These calculated values have been blurred a little, so none is exact

With approximate hybrid DFT (HSE06), we obtain for C on Si's site next to interstitial H in diamond cubic Si (Fd-3m) a binding energy of the complex (positive = bound) for (C_Si-H_i)[−] formed from C_Si[0] + H_i[−] of 0.54 eV.
Calculations on La on Hf's site next to a vacancy of O in monoclinic HfO2 (P21/c) with approximate hybrid DFT (HSE06) yield an acceptor level (0/−) below Ec of 0.96 eV.
With approximate hybrid DFT (HSE06), we obtain for As interstitial migration in aluminium oxide (R-3c, no. 167) (corundum, 5+ charge state) (remark: r2SCAN's barrier changed by +0.56 eV from the smaller supercell to the larger, so it may not be converged in the cell's size) a migration barrier in all three dimensions of 3.72 eV.
With approximate hybrid DFT (HSE06), we obtain for a H–Te defect pair (H_i–Te_P) in gallium(III) phosphide a binding energy of the complex (positive = bound) for (Te_P-H_i)[0] formed from Te_P[+] + H_i[−] of 1.14 eV.
Calculations on a vacancy–Si defect pair (v_Ga–Si_As) in gallium(III) arsenide with approximate hybrid DFT (HSE06) (remark: Si_As–v_Ga(0) can rearrange into a lower defect; Si_As–v_Ga can rearrange into a lower defect) yield a transition level (0/2−) below Ec of 0.29 eV.
With approximate hybrid DFT (HSE06), we obtain for Ge on Si's site next to Ge on Si's site in β-Si3N4 (P63/m) a binding energy of the complex (positive = bound) for (Ge_Si-Ge_Si)[2−] formed from Ge_Si[2−] + Ge_Si[0] of 0.18 eV.
Calculations on a Ga–C defect pair (Ga_Si–C_O) in alpha-quartz silicon dioxide with approximate hybrid DFT (HSE06) (remark: C_O–Ga_Si can rearrange into a lower defect) yield an acceptor level (0/−) above Ev of 4.37 eV.
With approximate hybrid DFT (HSE06), we obtain for an O–Ca defect pair (O_N–Ca_Al) in aluminium nitride a donor level (+/0) above Ev of 0.64 eV.
Calculations on P on C's site next to vanadium (V, which isn't a vacancy) on Si's site in 4H-SiC (P63mc) with approximate hybrid DFT (HSE06) yield a binding energy of the complex (positive = bound) for (P_C-vanadium_Si)[0] formed from P_C[+] + vanadium_Si[−] of 0.93 eV.
Calculations on Ga migration by the interstitial mechanism in HfZrO4 (Pc) (ordered ferroelectric, charge +3) with approximate DFT (r2SCAN) yield an energy barrier for migration along [1 0 0] of 2.25 eV.
Calculations on W on In's site next to interstitial H in bixbyite In2O3 (Ia-3) with approximate hybrid DFT (HSE06) yield a binding energy of the complex (positive = bound) for EF at the CBM of -0.21 eV.
Calculations on a Si–Al defect pair (Si_Hf–Al_Si) in hafnium orthosilicate (I4_1/amd, no. 141) with approximate hybrid DFT (HSE06) (remark: Al_Si–Si_Hf(+1) can rearrange into a lower defect; Al_Si–Si_Hf can rearrange into a lower defect; the host may rearrange around Al_Si–Si_Hf(+1)) yield a binding energy of the complex (positive = bound) for (Al_Si-Si_Hf)[+] formed from Al_Si[0] + Si_Hf[+] of 1.04 eV.
Calculations on a F–Sr defect pair (F_i–Sr_Zr) in monoclinic zirconium oxide (P2_1/c, no. 14) with approximate hybrid DFT (HSE06) (remark: Sr_Zr–F_i(-1) can rearrange into a lower defect; the host may rearrange around Sr_Zr–F_i(-1); Sr_Zr–F_i can rearrange into a lower defect) yield a transition level (−/3−) above Ev of 1.5 eV.
Calculations on a Sn–Cl defect pair (Sn_Ga–Cl_O) in β-gallia (C2/m, no. 12) with approximate hybrid DFT (HSE06) yield a binding energy of the complex (positive = bound) for Fermi level at the host's own trapped hole's level of -0.97 eV.
With approximate hybrid DFT (HSE06), we obtain for a Zn–Mn defect pair (Zn_Ga–Mn_Ga) in gallium(III) nitride a binding energy of the complex (positive = bound) for (Mn_Ga-Zn_Ga)[−] formed from Mn_Ga[0] + Zn_Ga[−] of 0.38 eV.